Machine-learning estimates, not calculations

With ML-HSE06, we obtain for the Fe$_{\mathrm{i}}$-Al$_{\mathrm{Si}}$ associate in 3C-silicon carbide (space group F$\bar{4}$3m) (remark: shallow levels aren't counted) a double donor level (2+/1+) below E$_{c}$ of 1.97 eV.
Calculations on Y on Hf's site next to a vacancy of Hf in monoclinic HfO2 (space group P21/c) with estimated HSE06 (remark: shallow levels aren't counted) yield a transition level (1−/3−) below E$_{c}$ of 3.53 eV.